Machine-learning estimates, not calculations

fcc Al(111)/trigonal SrMg2As2(0001) / ML-estimated r²SCAN+rVV10 (remark: this method failed a lab check: work of separation) / work of separation (WoS): 0.8 J/m²
B2 TiRe(110)/cubic FeRh(110) / ML-estimated r²SCAN+rVV10 / work of separation (WoS): 5.7 J/m²
orthorhombic KCuO2(110)/antifluorite Li2O(111) / ML-estimated r²SCAN+rVV10 / work of separation (WoS): 0.6 J/m²
cubic ZrB12(100)/cubic Si(100) / ML-estimated r²SCAN+rVV10 (remark: this method failed a lab check: work of separation) / work of separation (WoS): 2.9 J/m²